Estimates for ideal, clean interfaces

Ca(111) on Cr3C(011); estimated r2SCAN+rVV10; ideal work of separation (W_sep): 2.35 J/m²
Ir(001) on ZrSi(111) (FeB structure); estimated r2SCAN+rVV10 (remark: this method has passed no lab check, and failed one on pairs that react); separation work: 5.02 J/m²